Estimates for ideal, clean interfaces

compound; method; remark; W_sep [J/m^2]
Sr(001)/scheelite-structured HfGeO₄(001); surrogate r2SCAN+rVV10; this method failed a lab check: a work of adhesion's change between two substrates; 2.23
P4/mmm CoPt(001) on Fm-3m NaI(110); surrogate r2SCAN+rVV10; this method failed a lab check: work of separation; 0.91
tetragonal CaHCl(001) with a tetragonal Sn(100) overlayer; surrogate r2SCAN+rVV10; this method failed a lab check: work of separation; 0.23
tetragonal W₂B(101) with a cubic MgPd(100) overlayer; surrogate r2SCAN+rVV10; -; 3.91
hexagonal NbSe₂(0001) with a pyrite-type CuS₂(100) overlayer; surrogate r2SCAN+rVV10; -; 0.32
Zn(0001)/FeSi-structured RhSi(110); surrogate r2SCAN+rVV10; this method has passed no lab check, and failed one on pairs that react; 1.92
hexagonal AlN(112̄0) with a cubic YZn(110) overlayer; surrogate r2SCAN+rVV10; this method failed a lab check: work of separation; 1.88
tetragonal AgAlSe₂(110) with a tetragonal Nb₃B₂(111) overlayer; surrogate r2SCAN+rVV10; this method failed a lab check: work of separation; 2.63